Machine-learning estimates, not calculations

| Crystal | Method | Remark | Result |
|---|---|---|---|
| Hf(0001) on Si-ended La2SiO5(010) (X1 oxyorthosilicate structure) | ML-predicted r2SCAN+rVV10 | this method failed a lab check: a work of adhesion's change between two substrates | interfacial cleavage energy 1.7 J/m2 |
| Pbam Ti9Se2(100) on Pnma NiGe(001) | ML-predicted r2SCAN+rVV10 | - | work of separation (WoS) 4 J/m2 |
| Co2FeAl(111) (Fm-3m) on ScVO4(101) (I4_1/amd) | ML-predicted r2SCAN+rVV10 | this method failed a lab check: work of separation | work of separation (WoS) 1.6 J/m2 |
| ZrB2(11-20) (P6/mmm) on PbSb2O6(10-12) (P-31m) | ML-predicted r2SCAN+rVV10 | this method failed a lab check: work of separation | work of separation (WoS) 3.5 J/m2 |
| P63/mmc Ta2GaC(0001) on Pm-3m Ti3AlC(111) | ML-predicted r2SCAN+rVV10 | - | work of separation (WoS) 6.3 J/m2 |
| MgAu(111) (Pm-3m) on Ti2AlN(0001) (P6_3/mmc) | ML-predicted r2SCAN+rVV10 | - | work of separation (WoS) 3.2 J/m2 |
| NbSe2(0001) (P6_3/mmc) on Ta3AlC2(0001) (P6_3/mmc) | ML-predicted r2SCAN+rVV10 | - | work of separation (WoS) 2.4 J/m2 |
| Ti2GaC(0001) (P6_3/mmc) on DyH2(111) (Fm-3m) | ML-predicted r2SCAN+rVV10 | - | work of separation (WoS) 2.6 J/m2 |